Surrogate-model predictions

When a film of trigonal Ti2O(10-10) on cubic Au(111) is calculated with ML-predicted r²SCAN+rVV10, the work of separation is 4.3 J/m².